Task: estimate the ML-r2SCAN result for a-Si$_{0.41}$La$_{0.38}$Al$_{0.17}$W$_{0.04}$O$_{1.77}$ (remark: a learned potential made the glass).
Answer: formation energy -3.27 eV/atom

Task: estimate the ML-r2SCAN+D3 result for a-S-Sb-Ge (40 at.% Sb and 10 at.% Ge, balance S) (remark: a learned potential made the glass).
Answer: formation energy -0.16 eV/atom

Q: What does ML-r2SCAN+D3 give for a-Ge$_{0.15}$As$_{0.1}$Sb$_{0.23}$Se$_{0.52}$ (remark: a learned potential made the glass)?
A: The formation energy is -0.12 eV/atom.

Q: What does ML-r2SCAN+D3 give for a-Ge$_{0.45}$Sb$_{0.17}$Te$_{0.34}$S$_{0.04}$ (remark: a learned potential made the glass)?
A: The formation energy is 0.04 eV/atom.

Q: What does ML-r2SCAN+D3 give for amorphous As14Ge3Te83 (remark: a learned potential made the glass)?
A: The formation energy is 0.12 eV/atom.

Task: estimate the ML-r2SCAN result for a-Mg$_{0.54}$Si$_{0.46}$O$_{1.46}$ (remark: a learned potential made the glass).
Answer: formation energy -2.93 eV/atom

Task: estimate the ML-r2SCAN+D3 result for a-Ge$_{0.55}$Sb$_{0.11}$S$_{0.34}$ (remark: a learned potential made the glass).
Answer: formation energy -0.06 eV/atom

Task: estimate the ML-r2SCAN result for a-Si$_{0.52}$Sr$_{0.4}$La$_{0.08}$O$_{1.56}$ (remark: a learned potential made the glass).
Answer: formation energy -3.19 eV/atom

Task: estimate the ML-r2SCAN+D3 result for a-Ga$_{0.19}$Ge$_{0.52}$S$_{0.29}$ (remark: a learned potential made the glass).
Answer: formation energy -0.25 eV/atom

Q: What does ML-r2SCAN give for amorphous silicon yttrium oxynitride (Y/(Si+Y) = 0.45, N/(N+O) = 0.37) (remark: a learned potential made the glass)?
A: The formation energy is -2.59 eV/atom.

Q: What does ML-r2SCAN give for amorphous tellurium magnesium oxynitride (Mg/(Te+Mg) = 0.47, N/(N+O) = 0.21) (remark: a learned potential made the glass)?
A: The formation energy is -1.73 eV/atom.

Q: What does ML-r2SCAN give for amorphous yttrium silicon oxynitride (Si/(Y+Si) = 0.42, N/(N+O) = 0.15) (remark: a learned potential made the glass)?
A: The formation energy is -3.15 eV/atom.

Task: estimate the ML-r2SCAN result for amorphous Al52Si40Y8 oxide (remark: a learned potential made the glass).
Answer: formation energy -3.09 eV/atom

Q: What does ML-r2SCAN+D3 give for a-Ge$_{0.2}$As$_{0.19}$Te$_{0.27}$Se$_{0.34}$ (remark: a learned potential made the glass)?
A: The formation energy is -0.02 eV/atom.

Task: estimate the ML-r2SCAN+D3 result for a-Ge$_{0.06}$Si$_{0.02}$Se$_{0.06}$S$_{0.86}$ (remark: a learned potential made the glass).
Answer: formation energy -0.05 eV/atom

Q: What does ML-r2SCAN+D3 give for a-Ge$_{0.48}$As$_{0.09}$Se$_{0.43}$ (remark: a learned potential made the glass)?
A: The formation energy is -0.07 eV/atom.

Q: What does ML-r2SCAN+D3 give for a-Sb$_{0.13}$Se$_{0.87}$ (remark: a learned potential made the glass)?
A: The formation energy is 0.04 eV/atom.

Task: estimate the ML-r2SCAN result for amorphous Si81Ti19 oxynitride with 38% N (remark: a learned potential made the glass).
Answer: formation energy -2.14 eV/atom

Task: estimate the ML-r2SCAN+D3 result for amorphous Ge31Si28Ga27Te14 (remark: a learned potential made the glass).
Answer: formation energy -0.17 eV/atom

Q: What does ML-r2SCAN+D3 give for a-Ge$_{0.09}$Si$_{0.05}$Te$_{0.78}$Se$_{0.08}$ (remark: a learned potential made the glass)?
A: The formation energy is 0.06 eV/atom.

Task: estimate the ML-r2SCAN result for a-La$_{0.41}$Mg$_{0.27}$Al$_{0.23}$Si$_{0.09}$O$_{1.41}$ (remark: a learned potential made the glass).
Answer: formation energy -3.29 eV/atom

Q: What does ML-r2SCAN+D3 give for a-Ge$_{0.21}$Si$_{0.2}$Sb$_{0.14}$Se$_{0.45}$ (remark: a learned potential made the glass)?
A: The formation energy is -0.13 eV/atom.

Task: estimate the ML-r2SCAN result for amorphous Si-Mg-Al-O (cation ratio Si:Mg:Al = 71:18:11) (remark: a learned potential made the glass).
Answer: formation energy -2.93 eV/atom

Task: estimate the ML-r2SCAN result for amorphous silicon titanium oxynitride (Ti/(Si+Ti) = 0.08, N/(N+O) = 0.12) (remark: a learned potential made the glass).
Answer: formation energy -2.66 eV/atom